Q: What does ML-r²SCAN give for Ga2Be3HfTe3O17 (P-4, #81)?
A: The high-frequency dielectric constant is 3.99.

Task: estimate the ML-r2SCAN+rVV10 result for the Sn-terminated CaSnO3 (010) (orthorhombic perovskite type)/Tl (0001) interface (remark: this method failed a lab check).
Answer: reversible work per unit area to separate the interface into two free surfaces 0.93 J m⁻²

Q: What does ML-r²SCAN give for Ti3TaO (Pm-3m)?
A: The Drude plasma frequency is 4.42 eV.

Q: What does ML-r2SCAN+rVV10 with HSE06 band edges give for Mg (10-10)/single-layer SnS (remark: this method failed a lab check)?
A: The Φ_Bn is 0.55 eV.

Q: What does ML-r²SCAN give for NbNaO3 (I4/m, #87) (at 300 K)?
A: The lattice thermal conductivity without isotope scattering is 2.19 W/(m·K).

Q: What does ML-r²SCAN give for CaPd(BO3)2 (R-3) (remark: without LO-TO splitting)?
A: The ω_max(Γ) is 1263 cm⁻¹.

Q: What does ML-r2SCAN+rVV10 give for an AlN (0001)A [P63mc]/BaSrTi2O6 (110) [I4mm] [perovskite (100)] stack (remark: this method failed a lab check)?
A: The work per unit area to separate the interface into two free surfaces is 3.06 J m⁻².

Q: What does ML-r2SCAN+rVV10 give for a-B0.92P0.08O1.58 (remark: a learned potential made the glass)?
A: The energy of formation is -2.53 eV/atom.